Estimates, from a fitted model

Columns: ML-estimated energy gap [electron-volts]; ML-estimated electronic permittivity; ML-estimated bulk modulus [GPa]; ML-estimated Young's modulus [GPa]; ML-estimated shear modulus [GPa]
Mg₂Bi₂O₅ (magnesium bismuth oxide) = 3.1 4.68 78 114 44
Bi₃Ga₀.₈₅Sb₀.₁₅S₆ [No. 36] = 1.4 10.4 41 47.5 19
NaAlSi₂S₁.₂O₄.₈ = 5.9 2.88 77 119 48
YISe = 3.0 4.92 23 34.9 14
Rb2LiFeCl6 [P4/nbm] = 2.3 3.14 21 25.3 10
Mg₀.₄Zn₀.₆Sc₂S₄ (magnesium zinc scandium sulfide) [No. 227] = 2.4 5.8 80 86 33
Sn₃TeP₃ = 0.69 17.1 40 54 21
Ga₅Si(PbS₃)₄ = 2.4 6.8 37 49.0 19
PrAl₃H₁₂ (praseodymium aluminum hydride) = 3.9 4.25 31 61 26
Zn2CoAg2(SeO)2 = 1.4 7.5 74 77 29
KLi₃Al₂Te₅ (potassium lithium aluminum telluride) = 2.6 5.2 22 26.6 10
Tl₂SnAs₁.₆Te₀.₄S₆ = 1.7 7.2 22 29.9 12
Ag₂Hg₃Sn₂S₈ (silver mercury tin sulfide) = 1.7 7.2 41 39.3 15
Yb₂Te₃ (ytterbium telluride) [No. 62] = 0.8 11.2 49 52 20
Fe₃V₁.₈₄Mn₀.₁₆O₈ (iron vanadium manganese oxide) = 1.1 5.9 150 155 57
Ho₁.₆Dy₀.₄SrAl₂O₇ = 6.2 3.74 180 258 110